Na4Ca3Si2N6 (C2/m, monoclinic) by an ML model of an optimally tuned hybrid => estimated band gap 3.43 eV
Be2PtSiN4 (Pmn21, orthorhombic) by ML-DD-RSH-CAM with spin-orbit coupling => estimated band gap 2.43 eV